ML-DFT-HSE06 predicts that C4N2S3 (Pbcn) has an electronic dielectric constant of 3.97.
ML-r²SCAN with HSE06 band edges gives VRh3 on AlN(0001) (remark: this method failed a lab check) a Schottky barrier to the conduction band of 3.31 eV.
ML-r²SCAN+rVV10 gives an Ir(111)/LiCl(110) (rock salt structure) stack (remark: this method failed a lab check) a reversible work per unit area to separate the interface into two free surfaces of 0.63 J m-2.
ML-r²SCAN+rVV10 with HSE06 band edges gives Nb5Ge3(110) on a hexagonal CdSe(11-20) substrate (remark: this method failed a lab check) a Schottky barrier to the conduction band of -0.23 eV.
ML-r²SCAN with HSE06 band edges predicts that the AlN(0001)–Zn interface (remark: this method failed a lab check) has a Schottky barrier to the conduction band of 2.18 eV.
ML-r²SCAN+rVV10 with HSE06 band edges gives the AlGaAs2(100) [zincblende (110)]/Cu3VS4(110) heterointerface an E_v(AlGaAs2) - E_v(Cu3VS4) of 0.55 eV.
ML-r²SCAN with HSE06 band edges gives P at the Cr position in Cr2Tl2O7 (P-1) (remark: further charges may be stable) an E(−/0) - E_VBM of 1.26 eV.
ML-r²SCAN+rVV10 with HSE06 band edges predicts that the GdAlO3(110)/MgSb2O6(001) heterointerface (remark: 4f levels left out) has an E_v(GdAlO3) - E_v(MgSb2O6) of -0.31 eV.
ML-DFT-r2SCAN gives amorphous Ta66Ca15Zr7Au12 (remark: a learned potential made the glass; the modulus is about 15% above a fully relaxed glass's) an elastic modulus of 79 GPa.
ML-DFT-r2SCAN gives a dilute Nb dopant in Hf (P6_3/mmc) a solution energy referenced to the solute's elemental chemical potential of 0.64 eV.
ML-DFT-r2SCAN gives the Ir host with S solute at T = 500 K a segregation free energy at grain boundaries (ΔF_seg) of -1.90 eV.
ML-DFT-r2SCAN predicts that a NiRu electrode on amorphous SiO2 (remark: a learned potential made the glass) has an ideal work of separation with unrelaxed surfaces of 0.74 J m-2.
ML-DFT-r2SCAN predicts that a (10-11) slab of Nb2MgO6 (P-31m) has a VBM depth below vacuum of 7.83 eV.
ML-r²SCAN+U predicts that Fe4LaLiO8 (C2/m) (remark: without LO-TO splitting) has a maximum zone-center phonon frequency (no LO-TO splitting) of 739 1/cm.
ML-DFT-PBEsol predicts that AlZr2La6Te7 (Cmme) has a bulk resistivity at room temperature of 70 micro-ohm cm.
ML-DFT-r2SCAN predicts that CsGaHPdOF3 (P4_12_12) has an ε_elec from r2SCAN of 2.94.
ML-r²SCAN+rVV10 gives non-crystalline germanium-antimony-tellurium-selenium (9 at.% Ge, 13 at.% Sb, 25 at.% Te and 53 at.% Se) (remark: a learned potential made the glass) a mass density (ρ) of 4.98 g/cm3.
ML-DFT-r2SCAN gives AuCuZr2 (P4/mmm) a plasma energy ħω_p of 4.90 eV.
an ML model of a learned potential gives a-SiAlTiON (22.2 at.% Si, 12.4 at.% Al, 1.8 at.% Ti, 57.9 at.% O and 5.7 at.% N) a mass density (ρ) of 2.49 g/cm3.
ML-HSE06+D3 gives IBr3 (P212121) a predicted band-gap energy of 2.49 eV.
ML-DFT-r2SCAN gives Hf6CuSb2 (P-62m) a bulk modulus of 132 GPa.
ML-r²SCAN+rVV10 predicts that ZnCsAsTe3 (P2_1/m) has a bulk modulus of 22.3 GPa.
ML-DFT-HSE06 predicts that SnZrSi2O7 (C2) has a predicted band-gap energy of 4.03 eV.
ML-r²SCAN with HSE06 band edges gives interstitial Li in Nb2NiRuSn2 (I-42d) (remark: further charges may be stable) an E(0/+) - E_VBM of 0.53 eV.